ML estimates (not simulated directly):

Q: What does ML-r2SCAN+rVV10 shifted to the HSE06 gap give for C13H13NO3S (P-1)?
A: The birefringence at 589 nm is 0.35.

Task: estimate the ML-r2SCAN+rVV10 shifted to the HSE06 gap result for AgSnSbSe3 (P21/m).
Answer: birefringence at 589 nm 1.29

Q: What does ML-r2SCAN+rVV10 shifted to the HSE06 gap give for Mg6SnGeSe8 (P2/c)?
A: The birefringence at 589 nm is 0.185.

Task: estimate the ML-r2SCAN shifted to the HSE06 gap result for NdAgCr2O8 (I-4).
Answer: birefringence at 589 nm 0.134

Q: What does ML-r2SCAN+U shifted to the HSE06 gap give for Bi5V2O12 (C2)?
A: The birefringence at 589 nm is 0.171.

Q: What does ML-r2SCAN+rVV10 shifted to the HSE06 gap give for C13H11ClCuN3 (Cmc21)?
A: The birefringence at 589 nm is 0.51.

Q: What does ML-r2SCAN+rVV10 shifted to the HSE06 gap give for Tl2SrSnBr6 (R3)?
A: The birefringence at 589 nm is 0.041.

Q: What does ML-r2SCAN shifted to the HSE06 gap give for LaNiN3 (C2/m)?
A: The birefringence at 589 nm is 1.78.